These calculated values have been blurred a little, so none is exact

Vacancy-assisted diffusion of substitutional Au on Al sites in Al was studied in approximate r2SCAN, where its migration barrier (in all three dimensions) equals 0.96 eV.